Mo2C/AlGaN2 (0001) Schottky contact
functional: ML-r2SCAN with HSE06 band edges
remark: this method failed a lab check
n-type SBH: 1.96 eV

Zr2Ga/InP (100) Schottky contact
functional: ML-r2SCAN with HSE06 band edges
remark: this method failed a lab check
n-type SBH: 0.29 eV

PtSn2/Ga2AsSb (001) Schottky contact
functional: ML-r2SCAN with HSE06 band edges
remark: this method failed a lab check
n-type SBH: 0.21 eV

CoSb/Ge (100) Schottky contact
functional: ML-r2SCAN with HSE06 band edges
remark: this method failed a lab check
n-type SBH: 0.63 eV

Ti3Sb/AlGaN2 (0001) Schottky contact
functional: ML-r2SCAN with HSE06 band edges
remark: this method failed a lab check
n-type SBH: 0.87 eV

Hf2Ni/GaN (10-10) Schottky contact
functional: ML-r2SCAN with HSE06 band edges
remark: this method failed a lab check
n-type SBH: 0.61 eV

ScCo on Ga2AsP(110)
functional: ML-r2SCAN with HSE06 band edges
remark: this method failed a lab check
n-type SBH: 0.82 eV

ZrNi/Ge (111) Schottky contact
functional: ML-r2SCAN with HSE06 band edges
remark: this method failed a lab check
n-type SBH: 0.44 eV